Values estimated by a neural network for known or invented materials (not calculations):

AsO16Rb2Sb2V3 (P-3) by ML-DFT-r2SCAN => formation energy -2.03 eV per atom
Hf4Zr2Cu9Ge3 (R-3m), (0001) surface by ML-RPBE => adsorption energy of H by RPBE -0.59 eV
Ba9Y2Zn14Ga4 (P63/mmc) by ML-DFT-r2SCAN => estimated band gap 0.00 eV
a-Se-Sb (36 at.% Sb, balance Se) by ML-DFT-HSE06 (remark: a learned potential made the glass) => estimated gap without tail states 1.59 eV
KTa0.75Nb0.25O3/CaSnO3 on Ba0.5Pb0.5HfO3(001) by an ML model of a dielectric-dependent hybrid with spin–orbit coupling (remark: this method failed a lab check) => hole barrier from the first layer into the second 0.77 eV
AgSn3 (Imm2), (010) surface by ML-DFT-r2SCAN => adsorption energy of H by r2SCAN 0.37 eV
Te2WY6 (P-62m) by ML-DFT-r2SCAN => bulk modulus 61 GPa
N4Si3 (P63/m), Ga_{Si} defect, at the allowed chemical potentials that minimize its formation energy by ML-r2SCAN with HSE06 band edges (remark: further charges may be stable) => formation energy with Fermi level in mid gap 0.43 eV
Ag3Re (Pm-3n), (100) surface by ML-DFT-r2SCAN => surface energy 1.17 J/m²
tetragonal SrWO4(001)/orthorhombic Sr2Nb2O7(010) stack, coincidence cell 2 by ML-r2SCAN+rVV10 (remark: this method failed a lab check) => work of separation 0.87 J/m²
Mg5SnZn2 (I4/mmm) by ML-DFT-r2SCAN => formation energy -0.06 eV per atom
HfZnZr(1 0 0) surface (C2/m) by ML-DFT-r2SCAN => work function 4.00 eV